Surrogate-model predictions

Q: What does surrogate HSE06 give for the N_O substitutional defect and a single F interstitial side by side in θ-Al2O3 (remark: shallow levels aren't counted)?
A: The ε(0/-1) above the valence band maximum is 3.18 eV.

Q: What does ML-predicted HSE06 give for the P_C-Na_i complex in 4H-SiC?
A: The binding energy (positive if they attract) (Fermi level at mid-gap) is -0.33 eV.